Estimated by a model fitted to DFT

GaAs(100) [F-43m] with a K2PtS2(011) [Immm] overlayer / ML-estimated r2SCAN+rVV10 / work of separation 0.66 J/m^2
Au(001) on top of antifluorite-structured Na2O(110) / ML-estimated r2SCAN+rVV10 (remark: this method failed a lab check: a work of adhesion's change between two substrates) / work of separation 1.12 J/m^2
Sb(0001) [R-3m] with an Y2C(0001) [R-3m] overlayer / ML-estimated r2SCAN+rVV10 / work of separation 1.72 J/m^2
PbTiO3(110) [Pm-3m] with a FePt(100) [P4/mmm] overlayer / ML-estimated r2SCAN+rVV10 (remark: this method failed a lab check: work of separation) / work of separation 1.75 J/m^2